Surrogate-model predictions

At the ML-estimated hybrid DFT (HSE06) level, Be on Si's site next to La on Zr's site in ZrSiO4 in I41/amd shows a binding energy (positive if they attract) (between neutral defects) of 1.31 eV.
According to estimated hybrid DFT (HSE06), the Ba-Li pair (Ba_Ga–Liᵢ) in zinc-blende GaAs in F4̄3m has a binding energy (positive if they attract) (Ba_Ga(-1) + Li_i(+1) → Ba_Ga–Li_i(0)) of 0.53 eV.
According to ML-predicted hybrid DFT (HSE06), the Ga-F pair (Ga_As–Fᵢ) in c-BAs has a binding energy (positive if they attract) (Ga_As(-1) + F_i(-1) → Ga_As–F_i(-2)) of -0.1 eV.
At the ML-hybrid DFT (HSE06) level, In on Ti's site next to Re on Ti's site in anatase TiO2 in I41/amd shows a binding energy (positive if they attract) (In_Ti(-1) + Re_Ti(0) → In_Ti–Re_Ti(-1)) of 0.06 eV.
At the ML-predicted hybrid DFT (HSE06) level, a Se substitutional on S next to a vanadium interstitial defect in molybdenite (MoS₂) in P6₃/mmc shows a binding energy (positive if they attract) (between neutral defects) of 0.01 eV.
At the surrogate hybrid DFT (HSE06) level, the N-Mn pair (N_Al–Mnᵢ) in 2H-AlN shows a binding energy (positive if they attract) (N_Al(-2) + Mn_i(0) → N_Al–Mn_i(-2)) of 4.07 eV.
At the ML-hybrid DFT (HSE06) level, the C-Cl pair (Cᵢ–Clᵢ) in zincite (ZnO) shows a binding energy (positive if they attract) (Fermi level at the conduction band's bottom) of 0.76 eV.
According to estimated hybrid DFT (HSE06), the Sn-F pair (Sn_Zr–Fᵢ) in m-ZrO₂ (remark: shallow levels aren't counted) has a transition level above valence band (0/-1) of 1.27 eV.
At the ML-hybrid DFT (HSE06) level, Na on Hf's site next to S on O's site in monoclinic HfO2 in P21/c (remark: shallow levels aren't counted) shows a transition level above valence band (-1/-3) of 2.96 eV.
According to ML-hybrid DFT (HSE06), the Be-F pair (Be_Al–F_O) in α-Al₂O₃ in R3̄c has a binding energy (positive if they attract) (Fermi level at the valence band's top) of -0.31 eV.
At the estimated hybrid DFT (HSE06) level, the C-Sr pair (C_Si–Sr_Si) in hafnon (HfSiO₄) shows a binding energy (positive if they attract) (C_Si(0) + Sr_Si(-2) → C_Si–Sr_Si(-2)) of 1 eV.
At the ML-hybrid DFT (HSE06) level, the Hf-vacancy pair (Hf_W–Vac_S) in tungstenite (WS₂) in P6₃/mmc (remark: shallow levels aren't counted) shows a transition level above valence band (-1/-2) of 0.65 eV.
According to ML-estimated hybrid DFT (HSE06), the Na-Na pair (Na_In–Naᵢ) in CuAu-I ordered GaInAs₂ (an ordered alloy) has a binding energy (positive if they attract) (Na_In(-2) + Na_i(+1) → Na_In–Na_i(-1)) of 0.8 eV.
At the ML-estimated hybrid DFT (HSE06) level, the Ge-Cr pair (Ge_Zn–Crᵢ) in cubic ZnTe shows a binding energy (positive if they attract) (Ge_Zn(+2) + Cr_i(0) → Ge_Zn–Cr_i(+2)) of 0.22 eV.
At the surrogate DFT (r2SCAN) level, diffusion of the Mn_N-Vac_N complex in rock-salt TiN shows a migration barrier of 3.64 eV.
According to ML-estimated hybrid DFT (HSE06), the P-S pair (P_Ge–S_Si) in zinc-blende SiGe in F4̄3m (an ordered alloy) has a binding energy (positive if they attract) (P_Ge(+1) + S_Si(0) → P_Ge–S_Si(+1)) of 0.82 eV.
According to ML-predicted hybrid DFT (HSE06), Sn interstitial migration in bixbyite In₂O₃ (+2 charge state) has a migration barrier of 1.37 eV.
According to ML-hybrid DFT (HSE06), the Hf-vacancy pair (Hf_Ga–Vac_Ga) in wurtzite GaN (remark: shallow levels aren't counted) has a transition level above valence band (-1/-2) of 1.83 eV.
According to surrogate hybrid DFT (HSE06), Re on Ga's site next to interstitial H in beta-Ga2O3 in C2/m (remark: shallow levels aren't counted) has a transition level above valence band (+4/+3) of 1.17 eV.
At the ML-predicted hybrid DFT (HSE06) level, the H-N pair (Hᵢ–Nᵢ) in C in Fd3̄m (remark: shallow levels aren't counted) shows a transition level above valence band (+1/0) of 0.68 eV.
At the ML-hybrid DFT (HSE06) level, the As-Cl pair (As_C–Cl_C) in 3C-SiC (remark: shallow levels aren't counted) shows a transition level above valence band (+4/+3) of 0.92 eV.
According to ML-estimated DFT (r2SCAN), As migration by the interstitial mechanism in ZnS in F-43m (zinc-blende, charge +1) has a migration barrier of 0.82 eV.
According to estimated hybrid DFT (HSE06), the H-Li pair (Hᵢ–Liᵢ) in MgO in Fm3̄m has a binding energy (positive if they attract) (H_i(-1) + Li_i(+1) → H_i–Li_i(0)) of 0.89 eV.
According to ML-hybrid DFT (HSE06), interstitial Co next to interstitial Co in diamond cubic Si in Fd-3m has a binding energy (positive if they attract) (Co_i(0) + Co_i(0) → Co_i–Co_i(0)) of 0.52 eV.
At the ML-predicted DFT (r2SCAN) level, diffusion of the Br_Si-Vac_Si complex in fluorite-type CoSi₂ shows a migration barrier of 1.98 eV.
According to ML-estimated hybrid DFT (HSE06), the P-Y pair (P_Si–Y_Si) in quartz (SiO₂) in P3₂21 (remark: shallow levels aren't counted) has a transition level above valence band (+1/0) of 1.15 eV.
According to ML-predicted hybrid DFT (HSE06), the La-Fe pair (La_Hf–Feᵢ) in ZrHfO₄ in Pc (an ordered alloy) has a binding energy (positive if they attract) (La_Hf(-1) + Fe_i(0) → La_Hf–Fe_i(-1)) of 0.28 eV.
At the ML-predicted DFT (r2SCAN) level, diffusion of the Sb_Be-Vac_Be complex in wurtzite BeO (+1 charge state) shows a migration barrier of 2.78 eV.
According to ML-hybrid DFT (HSE06), the Al-O pair (Al_W–O_Se) in 2H-WSe₂ in P6₃/mmc (remark: shallow levels aren't counted) has a transition level above valence band (0/-1) of 0.15 eV.
According to surrogate hybrid DFT (HSE06), the Br-Mg pair (Br_O–Mg_Sc) in cubic Sc₂O₃ has a binding energy (positive if they attract) (Br_O(-1) + Mg_Sc(-1) → Br_O–Mg_Sc(-2)) of 0.32 eV.
According to ML-estimated hybrid DFT (HSE06), the Hf-vacancy pair (Hf_Ga–Vac_Zn) in ZnGaInO₄ in P2/m (an ordered alloy) has a binding energy (positive if they attract) (Hf_Ga(+1) + v_Zn(-1) → Hf_Ga–v_Zn(0)) of 0.74 eV.
At the ML-hybrid DFT (HSE06) level, the Sr-vacancy pair (Sr_Ga–Vac_Sb) in cubic GaSb shows a binding energy (positive if they attract) (Sr_Ga(-1) + v_Sb(-1) → Sr_Ga–v_Sb(-2)) of 0.78 eV.